ML estimates for known or invented materials (not calculations)

ML-r2SCAN and HSE06 gives monoclinic La2OS2 (P21/c) a highest longitudinal-optic (LO) polar mode frequency of 460 cm⁻¹.
ML-r2SCAN+rVV10 predicts that triclinic Ca18H20MoN4O8 (P-1) has a lower limit of lattice thermal conductivity of 1.5 W/mK.
ML-r2SCAN predicts that hexagonal CuPtAg2 (P63/mmc) has a stiffness coefficient c44 of 34 GPa.
ML-r2SCAN+U and HSE06 predicts that monoclinic BaNpNiPbO8 (P21) has a summed IR intensity ΣI_IR of 8070 km/mol.